Rough figures, taken from calculations and perturbed at random

approximate HSE06 gives F migration by the vacancy mechanism in BN (space group P63/mmc) (hexagonal, on N's site, paired with a vacancy of N, charge +3) (remark: r2SCAN's barrier changed by -0.39 eV from the smaller supercell to the larger, so it may not be converged in the cell's size; The guest and the vacancy have formal charges of one sign, so they may repel, and be kept together only by the definition; At the highest saddle the closed shell isn't the lowest electronic state) a migration barrier (in all three dimensions) of 4.82 eV.